Machine-learning estimates, not calculations

formula & system & functional & binding energy in the neutral charge state [eV] \\
\hline
monoclinic HfO2 & substitutional Ba on the Hf site adjacent to one Mo atom in place of a host Hf atom & ML-predicted HSE06 & 4.01 \\